Machine-learning estimates, not calculations

crystal	space group	case	theory	result
hexagonal lanthana	-	P–Mg complex (P(O)–Mg(La))	surrogate HSE06	complex binding energy (Mg(La)⁻¹ + P(O)⁺³ ⇌ (Mg(La)-P(O))⁺², > 0 is attractive) 1.83 eV
orthorhombic disilicon dinitride oxide (Si₂N₂O)	Cmc2₁	vacancy–Te complex (V(N)–Te(O))	ML-estimated HSE06	complex binding energy (Te(O)⁰ + V(N)⁻² ⇌ (Te(O)-V(N))⁻², > 0 is attractive) 1.71 eV
monoclinic HZO (HfZrO₄)	Pc	W–Lu complex (W(Hf)–Lu(Zr)), ordered mixed crystal	ML-predicted HSE06	complex binding energy (Fermi energy at the conduction band edge, > 0 is attractive) -0.41 eV
4H-SiC	P63mc	Si on C's site next to interstitial Li	surrogate HSE06	complex binding energy (Si(C)⁰ + Liᵢ⁻¹ ⇌ (Si(C)-Liᵢ)⁻¹, > 0 is attractive) 0.52 eV
zincblende SiGe	-	Ta–Bi complex (Ta(Si)–Bi(Ge)), ordered mixed crystal	ML-estimated HSE06	complex binding energy (Fermi energy at the valence band edge, > 0 is attractive) -0.1 eV
quartz (silicon dioxide)	P3₂21	Cu–F complex (Cuᵢ–F(O))	surrogate HSE06	complex binding energy (Fermi energy at the valence band edge, > 0 is attractive) -1.83 eV
monoclinic zirconium dioxide	P2₁/c	Ge–Fe complex (Ge(Zr)–Fe(Zr))	ML-predicted HSE06	complex binding energy (Fe(Zr)⁺¹ + Ge(Zr)⁰ ⇌ (Fe(Zr)-Ge(Zr))⁺¹, > 0 is attractive) 0.23 eV
zincblende cadmium telluride	F4̄3m	Li–Nb complex (Liᵢ–Nb(Cd))	estimated HSE06	complex binding energy (Nb(Cd)⁰ + Liᵢ⁺¹ ⇌ (Nb(Cd)-Liᵢ)⁺¹, > 0 is attractive) 0.09 eV
zincblende indium(III) phosphide	F4̄3m	H–Ba complex (Hᵢ–Ba(In))	estimated HSE06	complex binding energy (Fermi energy at the conduction band edge, > 0 is attractive) 0.84 eV
monoclinic hafnia	P2₁/c	Hf–Na complex (Hfᵢ–Na(Hf))	ML-HSE06	complex binding energy (Na(Hf)⁻³ + Hfᵢ⁺³ ⇌ (Na(Hf)-Hfᵢ)⁰, > 0 is attractive) 3.27 eV
bixbyite indium(III) oxide	-	F–Be complex (Fᵢ–Be(In))	ML-HSE06	complex binding energy (neutral pair from neutral constituents, > 0 is attractive) 0.97 eV
monoclinic gallium(III) oxide	-	Cr–La complex (Crᵢ–La(Ga))	ML-estimated HSE06	complex binding energy (La(Ga)⁰ + Crᵢ⁺¹ ⇌ (La(Ga)-Crᵢ)⁺¹, > 0 is attractive) 0.11 eV
diamond-cubic germanium	-	H–Cr complex (Hᵢ–Crᵢ)	surrogate HSE06	complex binding energy (neutral pair from neutral constituents, > 0 is attractive) 1.92 eV
silicon-I	-	Mn–Ge complex (Mn(Si)–Ge(Si))	ML-estimated HSE06	complex binding energy (Fermi energy at the valence band edge, > 0 is attractive) 0.1 eV
monoclinic IGZO (InGaZnO₄)	P2/m	I–Hf complex (I(O)–Hf(In)), ordered mixed crystal	ML-HSE06	complex binding energy (neutral pair from neutral constituents, > 0 is attractive) -0.3 eV
2H-MoS2	P63/mmc	Li on Mo's site next to P on Mo's site	ML-HSE06	complex binding energy (Li(Mo)⁻¹ + P(Mo)⁻¹ ⇌ (Li(Mo)-P(Mo))⁻², > 0 is attractive) 0.52 eV